Estimates for ideal, clean interfaces

At the ML-r²SCAN+rVV10 level, VTc (110) [Pm-3m] on SrTiO₃ (100) [Pm-3m] (remark: this method failed a lab check: work of separation) shows a separation work of 2.24 J m-2.
At the ML-r²SCAN+rVV10 level, Cmcm ZrTe5(010) on P6222 NbGe2(10-11) shows a separation work of 1.01 J m-2.
According to ML-r²SCAN+rVV10, K₂MgH₄ (001) [I4/mmm] on As₂Te₃ (001) [C2/m] has a separation work of 0.26 J m-2.
According to ML-r²SCAN+rVV10, CuAl (001) [C2/m] on NdMg₂ (100) [Fd-3m] has a separation work of 2.75 J m-2.
According to ML-r²SCAN+rVV10, NbAs (001) [I4₁md] on Al₄C₃ (0001) [R-3m] (remark: this method failed a lab check: work of separation) has a separation work of 2.36 J m-2.
At the ML-r²SCAN+rVV10 level, Nb₄AlC₃ (0001) [P6₃/mmc] on TiS₂ (0001) [P-3m1] (remark: this method failed a lab check: work of separation) shows a separation work of 2.78 J m-2.
At the ML-r²SCAN+rVV10 level, Co₂Al₉ (001) [P2₁/c] on TiNiSn (110) [F-43m] (remark: this method failed a lab check: work of separation) shows a separation work of 3.08 J m-2.
According to ML-r²SCAN+rVV10, MgPd (100) [Pm-3m] on Rh (111) [Fm-3m] has a separation work of 3.45 J m-2.
At the ML-r²SCAN+rVV10 level, Li (110) in contact with Co-terminated CoSi (111) (remark: this method has passed no lab check, and failed one on pairs that react) shows an ideal work of separation (W_sep) of 2.34 J m-2.
At the ML-r²SCAN+rVV10 level, Fm-3m HfC(100) on I41md NbP(001) shows a separation work of 5.19 J m-2.
At the ML-r²SCAN+rVV10 level, F-43m AlSb(111)B on Immm CsO(010) shows a separation work of 1.02 J m-2.
According to ML-r²SCAN+rVV10, V₃Sb (110) [Pm-3n] on ZnP₂ (001) [P4₃2₁2] (remark: this method failed a lab check: work of separation) has a separation work of 3.65 J m-2.
At the ML-r²SCAN+rVV10 level, Ta (100) [Im-3m] on TlInS₂ (0001) [P6₃/mmc] (remark: this method failed a lab check: work of separation) shows a separation work of 0.85 J m-2.
At the ML-r²SCAN+rVV10 level, LiZn (110) [Fd-3m] on ZnGeP₂ (110) [I-42d] (remark: this method failed a lab check: work of separation) shows a separation work of 1.64 J m-2.
At the ML-r²SCAN+rVV10 level, Nb₅Ge₃ (110) [I4/mcm] on Hf₃Ge₂ (110) [P4/mbm] shows a separation work of 3.96 J m-2.
According to ML-r²SCAN+rVV10, Y₅Ge₃ (0001) [P6₃/mcm] on InP (111)B [F-43m] (remark: this method failed a lab check: work of separation) has a separation work of 2.36 J m-2.
At the ML-r²SCAN+rVV10 level, PdGe (101) [Pnma] on Cu₃Sn (021) [Pmmn] shows a separation work of 2.26 J m-2.
At the ML-r²SCAN+rVV10 level, I4/mcm Zr2Si(211) on I4/mmm ZrH2(101) shows a separation work of 2.52 J m-2.
At the ML-r²SCAN+rVV10 level, HfGe₂ (010) [Cmcm] on Al₂O₃ (11-23) [R-3c] (remark: this method failed a lab check: work of separation) shows a separation work of 1.64 J m-2.
According to ML-r²SCAN+rVV10, PrOI (001) [P4/nmm] on Rb₂Te (110) [Fm-3m] has a separation work of 0.16 J m-2.
According to ML-r²SCAN+rVV10, AlTi₄N₃ (0001) [P6₃/mmc] on LaGaO₃ (100) [Pnma] (remark: this method failed a lab check: work of separation) has a separation work of 3.51 J m-2.
At the ML-r²SCAN+rVV10 level, ZrGe (001) [Pnma] on ZrTe (10-11) [P-6m2] shows a separation work of 2.24 J m-2.
According to ML-r²SCAN+rVV10, CoSi (110) [P2₁3] on Ni₃Si (110) [Pm-3m] has a separation work of 4.26 J m-2.
At the ML-r²SCAN+rVV10 level, Zn₂SnO₄ (100) [Imma] [spinel (110)] on YNiBi (110) [F-43m] shows a separation work of 2.03 J m-2.
At the ML-r²SCAN+rVV10 level, TaN (100) [Fm-3m] on RuO₂ (101) [P4₂/mnm] shows a separation work of 3.58 J m-2.
According to ML-r²SCAN+rVV10, Tc (0001) [P6₃/mmc] on TiC (100) [Fm-3m] has a separation work of 3.77 J m-2.
At the ML-r²SCAN+rVV10 level, P-421c Pd4S(110) on P63/mmc SrCuAs(0001) (remark: this method failed a lab check: work of separation) shows a separation work of 2.36 J m-2.
According to ML-r²SCAN+rVV10, Zr₃AlN (001) [Cmcm] on BaMoO₄ (101) [I4₁/a] (remark: this method failed a lab check: work of separation) has a separation work of 1.35 J m-2.
At the ML-r²SCAN+rVV10 level, HoRh (100) [Pm-3m] on MoO₂ (100) [P4₂/mnm] shows a separation work of 3.05 J m-2.
At the ML-r²SCAN+rVV10 level, I41md NbAs(001) on Pnma Ni2Si(001) shows a separation work of 4.49 J m-2.
At the ML-r²SCAN+rVV10 level, Cmcm CaTi2O4(001) on Pm-3m Ni3Si(100) shows a separation work of 2.54 J m-2.
According to ML-r²SCAN+rVV10, CoAl (110) in contact with Sr-terminated SrHfO₃ (010) (remark: this method failed a lab check: a work of adhesion's change between two substrates) has an ideal work of separation (W_sep) of 0.95 J m-2.